Compound, Functional, Remark, Result
Si1−xGex (x = 0.5)/Si0.125Ge0.75Sn0.125 on a (001) Ge substrate, ML-HSE06 + SOC, this method failed a lab check, ΔE_c (Si0.125Ge0.75Sn0.125 relative to Si0.5Ge0.5) 0.34 eV
Al0.25Ga0.75Sb/In0.625Ga0.375As on InAs0.9375Sb0.0625(110), ML-HSE06 + SOC, this method failed a lab check, ΔE_c (In0.625Ga0.375As relative to Al0.25Ga0.75Sb) -1.22 eV
Si1−xGex (x = 0.21875)/Si1−xGex (x = 0.1875) on a (001) In0.75Ga0.25As substrate, ML-HSE06 + SOC, this method failed a lab check, ΔE_c (Si0.8125Ge0.1875 relative to Si0.78125Ge0.21875) 0.01 eV
Al0.75Ga0.25P/Zn0.125Mg0.875Se on GaAs(001), ML-HSE06 + SOC, this method failed a lab check, ΔE_c (Zn0.125Mg0.875Se relative to Al0.75Ga0.25P) 0.42 eV
In0.5Al0.5As0.9375P0.0625/InAs on a (001) InP substrate, ML-HSE06 + SOC, this method failed a lab check, ΔE_c (InAs relative to In0.5Al0.5As0.9375P0.0625) -0.72 eV
HgxMg1−xSe (x = 0.1875)/AlxGa1−xSb (x = 0.125) on a (001) GaSb substrate, ML-HSE06 + SOC, this method failed a lab check, ΔE_c (Al0.125Ga0.875Sb relative to Hg0.1875Mg0.8125Se) 0.29 eV
In0.1875Al0.125Ga0.6875As0.375P0.625/In0.125Ga0.875As0.75Sb0.25 on InP(001), ML-HSE06 + SOC, this method failed a lab check, ΔE_c (In0.125Ga0.875As0.75Sb0.25 relative to In0.1875Al0.125Ga0.6875As0.375P0.625) -0.32 eV
Zn0.9375Mg0.0625S0.125Se0.875/In0.3125Ga0.6875As on Zn0.25Cd0.75Se(001), ML-HSE06 + SOC, this method failed a lab check, ΔE_c (In0.3125Ga0.6875As relative to Zn0.9375Mg0.0625S0.125Se0.875) -0.59 eV